These calculated values have been blurred a little, so none is exact.

For the Ag–vacancy pair moving on the Ta sublattice in Ta (Im-3m, bcc), the approximate DFT (r2SCAN) single-vacancy formation energy is 2.8 eV.
Going by approximate DFT (r2SCAN), the single-vacancy formation energy for the Cu–vacancy pair moving on the Nb sublattice in Nb (Im-3m, bcc) should be about 2.55 eV.
For the Al–vacancy pair moving on the W sublattice in W (Im-3m, bcc), we find the approximate DFT (r2SCAN) single-vacancy formation energy to be about 3.91 eV.
The predicted single-vacancy formation energy for the Ni–vacancy pair moving on the Ta sublattice in Ta (Im-3m, bcc), using approximate DFT (r2SCAN), is about 3.18 eV.
[approximate DFT (r2SCAN)] The single-vacancy formation energy for the vanadium–vacancy pair moving on the Ru sublattice in Ru (P6₃/mmc, hcp) is 3.1 eV.
For the single-vacancy formation energy for Ta migration by the vacancy mechanism in Ir (Fm-3m, fcc, on Ir's site, paired with a vacancy of Ir), the approximate DFT (r2SCAN) value is about 1.81 eV.
Evaluating the single-vacancy formation energy for Ge migration by the vacancy mechanism in Rh (Fm-3m, fcc, on Rh's site, paired with a vacancy of Rh) with approximate DFT (r2SCAN) gives about 1.65 eV.
The table lists the approximate DFT (r2SCAN) single-vacancy formation energy for the Au–vacancy pair moving on the Rh sublattice in Rh (Fm-3m, fcc) as 1.69 eV.
When the vanadium–vacancy pair moving on the Rh sublattice in Rh (Fm-3m, fcc) is treated with approximate DFT (r2SCAN), the single-vacancy formation energy is about 2.0 eV.
Estimated single-vacancy formation energy for the Cu–vacancy pair moving on the Ni sublattice in Ni (Fm-3m, fcc) (approximate DFT (r2SCAN)): 1.21 eV.
The approximate DFT (r2SCAN) data give the single-vacancy formation energy for Au migration by the vacancy mechanism in Ni (Fm-3m, fcc, on Ni's site, paired with a vacancy of Ni) as about 1.4 eV.
In the case of the Mg–vacancy pair moving on the Ir sublattice in Ir (Fm-3m, fcc), the single-vacancy formation energy from approximate DFT (r2SCAN) is 1.80 eV.
Based on approximate DFT (r2SCAN), the single-vacancy formation energy for the Zn–vacancy pair moving on the Ni sublattice in Ni (Fm-3m, fcc) is estimated at about 1.01 eV.
As for the Ge–vacancy pair moving on the Rh sublattice in Rh (Fm-3m, fcc), the single-vacancy formation energy with approximate DFT (r2SCAN) comes out at 1.39 eV.
The short answer is that the approximate DFT (r2SCAN) single-vacancy formation energy for Si migration by the vacancy mechanism in Ti (P63/mmc, hcp, on Ti's site, paired with a vacancy of Ti) is about 2.49 eV.
System: the Pd–vacancy pair moving on the Ti sublattice in Ti (P6₃/mmc, hcp); functional: approximate DFT (r2SCAN); single-vacancy formation energy: 2.1 eV.
Density functional theory with approximate DFT (r2SCAN) puts the single-vacancy formation energy for the Pd–vacancy pair moving on the Ru sublattice in Ru (P6₃/mmc, hcp) at about 2.99 eV.
